Estimated by a model fitted to DFT

Be(0001) on MoB2(01−12) (rhombohedral MoB2 structure) was studied in surrogate r2SCAN+rVV10 (remark: this method has passed no lab check, and failed one on pairs that react), where its W_sep equals 3.3 J/m2.
Within surrogate r2SCAN+rVV10, Ba(110) on top of YB-terminated YB2(11−21) (aluminium diboride structure) (remark: this method has passed no lab check, and failed one on pairs that react) is found to have a W_sep of 1.72 J/m2.
Ir(001) on top of YB6(111) (calcium hexaboride structure) was studied in surrogate r2SCAN+rVV10 (remark: this method has passed no lab check, and failed one on pairs that react), where its W_sep equals 3.86 J/m2.
P213 ZrOS(100) on Fm-3m BaO(100) was studied in surrogate r2SCAN+rVV10, where its W_sep equals 1.95 J/m2.
ZrRu(110)/Pd2Si(10-10) was studied in surrogate r2SCAN+rVV10, where its W_sep equals 3.88 J/m2.
Within surrogate r2SCAN+rVV10, Y5Ge3(10-10)/MoP(10-11) is found to have a W_sep of 3.4 J/m2.
SrHg(100)/Fe(110) was studied in surrogate r2SCAN+rVV10, where its W_sep equals 2.19 J/m2.
P63/mmc Cd(10-10) on R3m InSe(0001) was studied in surrogate r2SCAN+rVV10 (remark: this method failed a lab check: work of separation), where its W_sep equals 0.33 J/m2.
SrPd2(111)/Hf2N2S(0001) was studied in surrogate r2SCAN+rVV10 (remark: this method failed a lab check: work of separation), where its W_sep equals 1.63 J/m2.
Within surrogate r2SCAN+rVV10, HfB12(111)/ThIr5(0001) is found to have a W_sep of 6.42 J/m2.
WB(001)/Ba2PbO4(001) was studied in surrogate r2SCAN+rVV10 (remark: this method failed a lab check: work of separation), where its W_sep equals 2.14 J/m2.
Ag3AsS4(110)/hexagonal GaN(10-10) was studied in surrogate r2SCAN+rVV10, where its W_sep equals 0.93 J/m2.
Within surrogate r2SCAN+rVV10, hexagonal YSi2(10-10)/NaYS2(10-14) (remark: this method failed a lab check: work of separation) is found to have a W_sep of 0.68 J/m2.
Fm-3m K2S(111) on Fm-3m PbTe(111) was studied in surrogate r2SCAN+rVV10, where its W_sep equals 0.55 J/m2.
Within surrogate r2SCAN+rVV10, Hf(0001) on ZnWO4(010) (wolframite structure) (remark: this method failed a lab check: a work of adhesion's change between two substrates) is found to have a W_sep of 2.77 J/m2.
SrHg(110)/Co3O4(110) was studied in surrogate r2SCAN+rVV10 (remark: this method failed a lab check: work of separation), where its W_sep equals 3.15 J/m2.
Within surrogate r2SCAN+rVV10, Pnma ZrPtGe(001) on P-3m1 MgAl2C2(0001) (remark: this method failed a lab check: work of separation) is found to have a W_sep of 2.05 J/m2.
LaRh2(110)/tetragonal YSi2(001) was studied in surrogate r2SCAN+rVV10, where its W_sep equals 3.78 J/m2.
Within surrogate r2SCAN+rVV10, P6222 NbSi2(10-10) on P63/mmc Ho(0001) is found to have a W_sep of 3.5 J/m2.
Within surrogate r2SCAN+rVV10, Mo(110) on top of TiO2(001) (anatase structure) (remark: this method failed a lab check: a work of adhesion's change between two substrates) is found to have a W_sep of 2.22 J/m2.
I4/mcm Hf2Si(001) on C2/m TiO(20-1) was studied in surrogate r2SCAN+rVV10, where its W_sep equals 3.31 J/m2.
Immm Nb3B4(001) on P6/mmm BaAg5(11-21) was studied in surrogate r2SCAN+rVV10, where its W_sep equals 2.5 J/m2.
Within surrogate r2SCAN+rVV10, V(110) on top of TiO2(001) (anatase structure) (remark: this method failed a lab check: a work of adhesion's change between two substrates) is found to have a W_sep of 2.99 J/m2.
Within surrogate r2SCAN+rVV10, Pm-3m NiAl(110) on P63/mmc MgMoN2(0001) (remark: this method failed a lab check: work of separation) is found to have a W_sep of 2 J/m2.
CuCl(110)/RuP2(010) was studied in surrogate r2SCAN+rVV10, where its W_sep equals 1.41 J/m2.
Within surrogate r2SCAN+rVV10, Ba2MgWO6(110)/ThO2(110) is found to have a W_sep of 1.12 J/m2.
Within surrogate r2SCAN+rVV10, ZrRu(110)/SiC2N4(110) (remark: this method failed a lab check: work of separation) is found to have a W_sep of 1.27 J/m2.
Within surrogate r2SCAN+rVV10, FeSn(10-10)/IrSi(011) is found to have a W_sep of 2.61 J/m2.
Within surrogate r2SCAN+rVV10, I4/mcm CuAl2(101) on I41/amd Mo2N(101) is found to have a W_sep of 4.4 J/m2.
Within surrogate r2SCAN+rVV10, P4/mmm TiAl(101) on I4/mcm Mo5Si3(101) is found to have a W_sep of 4.04 J/m2.
Within surrogate r2SCAN+rVV10, Ni(100)/FePt(001) is found to have a W_sep of 4.45 J/m2.
K2UO4(001)/Ba3Nb2O8(0001) was studied in surrogate r2SCAN+rVV10, where its W_sep equals 0.51 J/m2.